According to ML-DFT (r2SCAN), Zr₄Ni₂O in Fd-3m has a stiffness matrix element C11 of 260 GPa. At the ML-DFT (r2SCAN) level, Ir4Fe2In5 in P2/m shows a stiffness matrix element C11 of 239 GPa.